Ti (P6_3/mmc, hexagonal), Cu at infinite dilution by ML-r²SCAN -> ΔH_sol (elemental solute reference) 0.4 eV
Hf2TiN3 (P63/mmc), neutral N vacancy, N-rich by ML-r²SCAN -> formation energy E_f 3.4 eV
amorphous In69Si31 by ML-r2SCAN+rVV10 (remark: a learned potential made the glass) -> tensile modulus 48 GPa
HgAu2F8 (P2_1/c, monoclinic), at T = 300 K by ML-r²SCAN -> isotopically pure lattice thermal conductivity 0.9 W/mK
interface between Co(0001) and SrF2(110) by ML-r2SCAN+rVV10 with HSE06 band edges -> ΦBn 3.8 eV
amorphous P15C85 by ML-r²SCAN (remark: a learned potential made the glass) -> formation energy relative to the pure elements 0.3 eV per atom
interface between In(101) and B-terminated TaB2(0001) by ML-r2SCAN+rVV10 (remark: this method failed a lab check) -> reversible work per unit area to separate the interface into two free surfaces 1.6 J/m²
amorphous Ta52Si40La8 oxynitride with 40% N by an ML model of a learned potential -> mass density 5.9 g cm⁻³
Ag4As2S7 (C2/c) by ML-r²SCAN -> shear modulus of elasticity 12 GPa
Im-3m Ta(110) on Fm-3m NdN(100) by ML-r2SCAN+rVV10 with HSE06 band edges (remark: this method failed a lab check; 4f levels left out) -> ΦBn -0.5 eV
ordered Ca5Mg2.5Hg0.5C4 (P1, triclinic) by ML-r²SCAN -> shear modulus of elasticity 22 GPa
K2SbF5 (Cmcm, orthorhombic) by ML-r²SCAN -> electronic part of the relative permittivity (εel) 2.2
amorphous 64SiO2·36PbO by ML-r2SCAN+rVV10 (remark: a learned potential made the glass) -> mass density 4.7 g cm⁻³
TiRe–InP(110) interface by ML-r2SCAN with HSE06 band edges (remark: this method failed a lab check) -> ΦBn 0.3 eV
SrCu3O4 (P2_1/c, monoclinic), at T = 300 K by ML-r²SCAN -> isotopically pure lattice thermal conductivity 6 W/mK
PaHICl (R3m) by ML-r2SCAN+rVV10 -> plasma frequency ωp 0.5 eV